| Crystal | Symmetry | Case | Functional | Remark | Result |
|---|---|---|---|---|---|
| tetragonal Ba₂O₄Ti | I4/mmm | - | ML-TASK | - | predicted electronic band gap 2.90 eV |
| orthorhombic CdHg₂SSe₂ | Cmc2₁ | - | ML-HSEsol | without LO-TO splitting | highest Γ-point phonon frequency 278 cm^-1 |
| GdLaO3 | P63cm | (10-10) surface, from the bulk band edges | ML-HSE06 | - | ionization potential 5.27 eV |
| monoclinic Au₂ScZr | Pm | - | ML-r²SCAN | - | shear modulus of elasticity 35.4 GPa |
| monoclinic Cr₃F₁₈NbS | P2₁/c | - | ML-r2SCAN+U | - | valence-band hole effective mass 43 m_e |
| AlₓGa₁₋ₓAs (x = 0.75)–Ge heterointerface grown on InP(001) | - | - | ML-HSE06 with spin–orbit coupling | this method failed a lab check | CBO (Ge − Al₀.₇₅Ga₀.₂₅As) -0.45 eV |
| ZnGeAs₂ (110) (I4̄2d)/Pd₃P₂S₈ (0001) (P3̄m1) interface | - | - | ML-r2SCAN+rVV10 | this method failed a lab check | work per unit area to separate the interface into two free surfaces 0.15 J/m^2 |
| monoclinic La₃Pt₄Si₂ | C2/m | - | ML-r²SCAN | - | E_form -1.24 eV per atom |
| tetragonal B₂SV₅ | I4/mcm | - | ML-r²SCAN | - | shear modulus of elasticity 184 GPa |
| monoclinic Au₄P₂Sr₃ (001) | C2/m | - | ML-RPBE | - | Ead of H using RPBE -0.19 eV |
| monolayer ZrS3 on AuAl2(111) | - | - | ML-r2SCAN+rVV10 | - | unrelaxed W_sep 1.83 J/m^2 |
| BaTiO₃–LaAlₓSc₁₋ₓO₃ (x = 0.5) heterointerface grown on KTaO₃(001) | - | - | an ML model of a dielectric-dependent hybrid with spin–orbit coupling | this method failed a lab check | CBO (LaAl₀.₅Sc₀.₅O₃ − BaTiO₃) 2.87 eV |
| bilayer TaIrTe4 | - | - | ML-r2SCAN+rVV10 | this method failed a lab check | energy per unit area required to separate the layers 0.353 J/m^2 |
| monoclinic Bi₅Te₈ | C2/m | - | ML-r²SCAN | - | intrinsic resistivity at 300 K 199 micro-ohm cm |
| cubic PdZr₅ (110) | F4̄3m | - | ML-r²SCAN | - | E_vac − EF 3.55 eV |
| amorphous Ge35Sb33As12Se20 | - | - | ML-r2SCAN+rVV10 | a learned potential made the glass | density (d) 5.42 g/cm3 |